entry: AgLaTe2 | ML-estimated band gap | 1.30 electron-volts
entry: Al₅In₆GaP₁₂ | ML-estimated direct bandgap | 2.08 electronvolts
entry: Ba₃Co₂O₆ | ML-estimated formation enthalpy per atom | -2.4 eV/atom
entry: KCr₅S₀.₄Se₇.₆ | ML-estimated band gap | 1.05 electron-volts
entry: SrMgSO | ML-estimated band gap | 4.26 electron-volts
entry: Dy₂Cu₂O₅ | ML-estimated formation enthalpy per atom | -2.5 eV/atom
entry: RbBaF₃ | ML-estimated linear thermal expansion coefficient | 22.4 10⁻⁶/K
entry: Zn₀.₂₂₂Ba₀.₅₁₈Fe₀.₁₈Mg₀.₀₈Al₁.₉₉O₄ | ML-estimated C11 | 311 GPa